Surrogate-model predictions for known or invented materials

ML-r²SCAN run on hexagonal SiNb3S6 (No. 182) finished: mean linear CTE at room temperature = 9.9 ppm/°C
ML-r2SCAN+rVV10 run on Zr0.57Al0.43O1.78 glass (remark: a learned potential made the glass) finished: volumetric mass density = 4.67 g cm⁻³
ML-r²SCAN run on triclinic B2P2H10(010) surface (No. 1) finished: VBM depth below vacuum = 7.06 eV
ML-B3LYP run on monoclinic Zr5Ti4Si2Rh2Se10 (No. 12) finished: E_form = -1.32 eV/atom
ML-r²SCAN run on cubic CuRh2Al(110) surface (No. 225) finished: E_vac − E_F = 4.84 eV
ML-r²SCAN run on silicon (111) with a ZrNi3 overlayer, with segregated In finished: interfacial energy = 0.30 J m⁻²
ML-r²SCAN run on monoclinic K2Ga3P3O10 (No. 15) (remark: without LO-TO splitting) finished: top zone-centre optical mode = 1133 1/cm
ML-r2SCAN+rVV10 run on monoclinic SrZrI (No. 12) finished: E_form = -0.83 eV/atom